Estimates for ideal, clean interfaces

| crystal | method | remark | result |
|---|---|---|---|
| Al3Sc(111) on ZrO2(210) (polar orthorhombic hafnia structure) | estimated r2SCAN+rVV10 | this method failed a lab check: a work of adhesion's change between two substrates | work of separation (WoS) 1.42 J/m² |
| P6_3mc BeO(0001)B with a Fm-3m PbTe(111) overlayer | estimated r2SCAN+rVV10 | - | work of interfacial separation 0.55 J/m² |
| Fm-3m Ir2P(100) with an I4/mmm WSi2(110) overlayer | estimated r2SCAN+rVV10 | - | work of interfacial separation 5.24 J/m² |
| Pmc2_1 ScAlN2(110) [wurtzite (10-10)] with a P6_3/mmc Co(10-11) overlayer | estimated r2SCAN+rVV10 | this method failed a lab check: work of separation | work of interfacial separation 2.07 J/m² |
| C2/c V2Se9(110) with a Fm-3m MgS(100) overlayer | estimated r2SCAN+rVV10 | - | work of interfacial separation 0.23 J/m² |
| Cmcm ZrSi(001) on P4/mmm NbIr(100) | estimated r2SCAN+rVV10 | - | work of interfacial separation 4.15 J/m² |
| I-42m Cu2ZnGeSe4(001) with a P4/nmm SrHCl(001) overlayer | estimated r2SCAN+rVV10 | - | work of interfacial separation 0.39 J/m² |
| I4/mmm Bi2O2Te(101) with a P-6m2 NbN(10-11) overlayer | estimated r2SCAN+rVV10 | this method failed a lab check: work of separation | work of interfacial separation 2.57 J/m² |
| Fddd TiSi2(001) with a Fm-3m YH2(111) overlayer | estimated r2SCAN+rVV10 | - | work of interfacial separation 2.02 J/m² |
| P6_3mc MgTe(10-10) with a P6_3/mmc TlInS2(0001) overlayer | estimated r2SCAN+rVV10 | - | work of interfacial separation 0.24 J/m² |
| R-3c LaAlO3(0001) with a Fm-3m ZrO2(111) overlayer | estimated r2SCAN+rVV10 | - | work of interfacial separation 1.01 J/m² |
| Fm-3m ThO2(110) with a Fm-3m TaN(100) overlayer | estimated r2SCAN+rVV10 | this method failed a lab check: work of separation | work of interfacial separation 1.4 J/m² |
| Pnma CoB(110) with a Pnma Ni2Si(101) overlayer | estimated r2SCAN+rVV10 | - | work of interfacial separation 4.59 J/m² |
| calcium hexaboride-type YB6(111) with an Y(0001) overlayer | estimated r2SCAN+rVV10 | this method has passed no lab check, and failed one on pairs that react | work of separation (WoS) 2.48 J/m² |
| Pnma SrCO3(100) on Pna21 CdP2(100) | estimated r2SCAN+rVV10 | - | work of interfacial separation 0.47 J/m² |
| Ia-3 La2O3(110) with an Im-3m Ta(110) overlayer | estimated r2SCAN+rVV10 | this method failed a lab check: work of separation | work of interfacial separation 1.38 J/m² |
| Fm-3m Au(110) with a Cmcm ZrGe2(001) overlayer | estimated r2SCAN+rVV10 | - | work of interfacial separation 2.17 J/m² |
| Fm-3m ErSb(100) on C2/m Hf2Te(001) | estimated r2SCAN+rVV10 | - | work of interfacial separation 0.93 J/m² |
| Fm-3m Co2FeSi(100) on Pm-3n Cr3Si(100) | estimated r2SCAN+rVV10 | - | work of interfacial separation 5.32 J/m² |
| P2_13 RuSi(100) with a Fm-3m Co2FeGa(111) overlayer | estimated r2SCAN+rVV10 | this method failed a lab check: work of separation | work of interfacial separation 4.79 J/m² |
| R-3 Pd20Te7(11-20) with a P6_3/mmc Cd(0001) overlayer | estimated r2SCAN+rVV10 | - | work of interfacial separation 1.81 J/m² |
| P6_3/mmc MoTe2(0001) with a Fm-3m Na2O(111) overlayer | estimated r2SCAN+rVV10 | - | work of interfacial separation 0.27 J/m² |
| Ni(001) on Li-ended LiAlO2(101) (γ-LiAlO2 structure) | estimated r2SCAN+rVV10 | this method failed a lab check: a work of adhesion's change between two substrates | work of separation (WoS) 0.96 J/m² |
| F-43m CdSe(110) with a Cmcm ZrSi(001) overlayer | estimated r2SCAN+rVV10 | this method failed a lab check: work of separation | work of interfacial separation 1.22 J/m² |
| P2_1/m In6S7(001) with a P6_3mc Ru7B3(10-10) overlayer | estimated r2SCAN+rVV10 | this method failed a lab check: work of separation | work of interfacial separation 2.11 J/m² |
| P4/nmm BiOF(001) with a Pbca HfO2(010) overlayer | estimated r2SCAN+rVV10 | - | work of interfacial separation 1.99 J/m² |
| Pnma Cr3C2(101) with a P6_3/mmc Ru(10-10) overlayer | estimated r2SCAN+rVV10 | - | work of interfacial separation 5.51 J/m² |
| R3m CsGeI3(11-20) with a Pm-3m BaSnO3(110) overlayer | estimated r2SCAN+rVV10 | - | work of interfacial separation 0.42 J/m² |
| F-43m BeS(110) with a Fm-3m HfO2(110) overlayer | estimated r2SCAN+rVV10 | - | work of interfacial separation 2.28 J/m² |
| Fm-3m VN(100) with a Pm-3m YPt3(100) overlayer | estimated r2SCAN+rVV10 | - | work of interfacial separation 2.58 J/m² |
| P6_3/mmc MoTe2(0001) with a Pm-3m VRh3(111) overlayer | estimated r2SCAN+rVV10 | this method failed a lab check: work of separation | work of interfacial separation 1.66 J/m² |
| F-43m AlAs(111)A with a P-3m1 BaMg2Sb2(0001) overlayer | estimated r2SCAN+rVV10 | - | work of interfacial separation 1.02 J/m² |